Learned estimates of DFT results for real and hypothetical materials (not calculations).

| compound | symmetry | functional | ionization potential [eV] |
|---|---|---|---|
| K$_{5}$H$_{3}$S$_{5}$O$_{14}$(20-3) | #12 | ML-r2SCAN | 5.91 |